Estimates, from a fitted model

For each compound: ML-estimated formation enthalpy [eV/atom]; ML-estimated Debye characteristic temperature [K]; ML-estimated total thermal conductivity [W/m·K]; ML-estimated Young's modulus E [GPa]
CdSbCl5: -1.10 162 0.55 21.4
CuLiCsCl4: -1.64 163 0.84 18.3
ScS2: -1.80 392 4.18 98
Cr2SiO4F2 [Pnma, no. 62]: -2.83 642 5.5 213
Pt2Pr2O7: -2.17 412 4.98 207
NbZrSmO6: -3.49 464 2.24 182
MnSiS3: -0.95 293 2.89 55
CuK2F6: -2.20 243 1.69 26.3
MoMnH10O9: -1.30 356 1.50 36.6
Cu3Ag6Zr2: -0.08 262 20.1 127
Sb3As: -0.03 213 5.7 62
In3CN4: -0.02 331 10.1 100